{"formula": "TiLi₄Se₄", "sg": "#121", "case": "V(Ti) center, in the growth that favours it most", "xc": "ML-r2SCAN+rVV10 with HSE06 band edges", "remark": "further charges may be stable", "formation energy with Fermi level in mid gap [eV]": 2.21}
{"formula": "TiBa₂S₄", "sg": "#62", "case": "P(S) center, in the growth that favours it most", "xc": "ML-r2SCAN+rVV10 with HSE06 band edges", "remark": "further charges may be stable", "formation energy with Fermi level in mid gap [eV]": 1.77}
{"formula": "SnCdLi₂SeS₃", "sg": "#8", "case": "N(S) center, in the growth that favours it most", "xc": "ML-r2SCAN+rVV10 with HSE06 band edges", "remark": "further charges may be stable", "formation energy with Fermi level in mid gap [eV]": 3.30}
{"formula": "Ga2TeS2", "sg": "I41md", "case": "H on S's site, in the growth that favours it most", "xc": "ML-r2SCAN+rVV10 with HSE06 band edges", "remark": "further charges may be stable", "formation energy with Fermi level in mid gap [eV]": 1.67}
{"formula": "ZnSnP2", "sg": "I-42d", "case": "Al on Zn's site, in the growth that favours it most", "xc": "ML-r2SCAN with HSE06 band edges", "remark": "further charges may be stable", "formation energy with Fermi level in mid gap [eV]": 0.18}
{"formula": "MgMn2Al8In2As12", "sg": "P-1", "case": "interstitial Fe", "xc": "an ML model of the study of a defect (r2SCAN, against HSE06's band edges)", "remark": "further charges may be stable", "defect's formation energy in mid-gap, under the growth that favours it [eV]": 2.16}
{"formula": "Ba2MgAs2", "sg": "Cmc21", "case": "O on As's site, in the growth that favours it most", "xc": "ML-r2SCAN+rVV10 with HSE06 band edges", "remark": "further charges may be stable", "formation energy with Fermi level in mid gap [eV]": 1.49}
{"formula": "CdCu₂GeSe₄", "sg": "#121", "case": "Hᵢ center, in the growth that favours it most", "xc": "ML-r2SCAN with HSE06 band edges", "remark": "further charges may be stable", "formation energy with Fermi level in mid gap [eV]": 1.53}
{"formula": "MgMn₂SiTe₄", "sg": "#7", "case": "Hᵢ center", "xc": "an ML model of the study of a defect (r2SCAN+rVV10, against HSE06's band edges)", "remark": "further charges may be stable", "defect's formation energy in mid-gap, under the growth that favours it [eV]": 1.28}
{"formula": "Te", "sg": "#152", "case": "Asᵢ center", "xc": "an ML model of the study of a defect (r2SCAN+rVV10, against HSE06's band edges)", "remark": "further charges may be stable", "defect's formation energy in mid-gap, under the growth that favours it [eV]": 1.69}
{"formula": "In₂SrO₄", "sg": "#227", "case": "Inᵢ center, in the growth that favours it most", "xc": "ML-r2SCAN with HSE06 band edges", "remark": "further charges may be stable", "formation energy with Fermi level in mid gap [eV]": -0.02}
{"formula": "SnMn₂S₆", "sg": "#12", "case": "Sn(Mn) center, in the growth that favours it most", "xc": "ML-r2SCAN+rVV10 with HSE06 band edges", "remark": "further charges may be stable", "formation energy with Fermi level in mid gap [eV]": 0.13}